Cr3Te in I-4, (110) surface | ML-RPBE | adsorption energy of CO by RPBE -1.29 eV
Nd3CuO in Cmcm, (101) surface | ML-RPBE | adsorption energy of H by RPBE -0.83 eV
ZnScO2 in P-4m2, (112)-oriented surface | ML-RPBE | adsorption energy of H by RPBE -0.18 eV
ordered In0.75Ga0.25P in I-42m, (112)-oriented surface | an ML model of the study of adsorption in HSE06+D4 (starting from r2SCAN+rVV10's structures) | adsorption energy of NH3 by HSE06+D4 -1.14 eV
Hf6ScMg2 in P-62m, (10-10)-oriented surface | ML-RPBE | adsorption energy of H by RPBE -0.91 eV
Hg2Ge2Te5 in P21, (100)-oriented surface | an ML model of the study of adsorption in HSE06+D4 (starting from r2SCAN+rVV10's structures) | adsorption energy of O by HSE06+D4 1.70 eV
FeSi in P4/mmm, (101)-oriented surface | ML-r²SCAN | adsorption energy of H by r2SCAN -0.36 eV
Li2AcPt9 in P4/mbm, (221) surface | ML-r²SCAN | adsorption energy of H by r2SCAN -0.82 eV
MgAg7Sb7S15 in Imm2, (013)-oriented surface | an ML model of the study of adsorption in HSE06 (starting from r2SCAN+rVV10's structures) | adsorption energy of H by HSE06 0.05 eV
Ba2In4GaGe3 in P-4m2, (001) surface | ML-RPBE | adsorption energy of H by RPBE -0.04 eV
Ag2InS3 in Cc, (010) surface | ML-RPBE | adsorption energy of H by RPBE -0.52 eV
ZrZnTa2 in P4/mmm, (111)-oriented surface | ML-RPBE | adsorption energy of CO by RPBE -2.41 eV
Ca7Sc6Zn4Sn2Ge7 in C222, (110) surface | ML-r²SCAN | adsorption energy of N by r2SCAN -1.61 eV
RbIBr3 in Pmmn, (010)-oriented surface | an ML model of the study of adsorption in HSE06 (starting from r2SCAN's structures) | adsorption energy of CO by HSE06 -0.01 eV
Li2CdSiTeS3 in Cm, (010)-oriented surface | an ML model of the study of adsorption in HSE06 (starting from r2SCAN+rVV10's structures) | adsorption energy of CO by HSE06 -0.39 eV
Hf18Bi2N2O in R-3m, (0001)-oriented surface | ML-RPBE | adsorption energy of S by RPBE -3.31 eV
CoNi2Pd in P4/mmm, (103) surface | ML-r²SCAN | adsorption energy of CO by r2SCAN -1.80 eV
Ta4SiTe4 in Pbam, (111)-oriented surface | ML-RPBE | adsorption energy of CO by RPBE -0.34 eV
Ni4Ta2O9 in P-3c1, (0001)-oriented surface | ML-RPBE | adsorption energy of O by RPBE 2.69 eV
RaGa2SiS6 in R-3m, (10-17)-oriented surface | ML-r²SCAN | adsorption energy of NH3 by r2SCAN -1.12 eV
CdGa4As4Se in R3m, (11-20) surface | an ML model of the study of adsorption in HSE06 (starting from r2SCAN's structures) | adsorption energy of OH by HSE06 0.55 eV
Zr2GeFe3 in P-4m2, (001)-oriented surface | ML-RPBE | adsorption energy of N by RPBE -1.67 eV
Po in R-3m, (10-11) surface | ML-r²SCAN | adsorption energy of CO by r2SCAN -0.14 eV
La2Zn15Ga2 in R-3m, (10-11) surface | an ML model of the study of adsorption in HSE06 (starting from r2SCAN's structures) | adsorption energy of H by HSE06 -0.22 eV
ThNi5Ge3 in Cmcm, (021)-oriented surface | an ML model of the study of adsorption in HSE06 (starting from r2SCAN's structures) | adsorption energy of CO by HSE06 -1.93 eV
GeFeSi in Pnma, (100)-oriented surface | ML-RPBE | adsorption energy of H by RPBE -0.18 eV
PuTa2FeO8 in I41md, (100) surface | ML-RPBE | adsorption energy of OH by RPBE -0.01 eV
LiScSb in P4/nmm, (111)-oriented surface | an ML model of the study of adsorption in HSE06 (starting from r2SCAN's structures) | adsorption energy of H by HSE06 -0.71 eV
Ga2AlAs3 in Pmn21, (110)-oriented surface | an ML model of the study of adsorption in HSE06 (starting from r2SCAN+rVV10's structures) | adsorption energy of O by HSE06 0.63 eV
Ga2Si3Ir2Pt4Rh2 in P-1, (110) surface | ML-RPBE | adsorption energy of O by RPBE 0.42 eV
Ta4Ge5Bi3 in P4mm, (001) surface | ML-RPBE | adsorption energy of OH by RPBE 0.38 eV
Nb2PO3 in P4/mmm, (201)-oriented surface | ML-RPBE | adsorption energy of N by RPBE -0.47 eV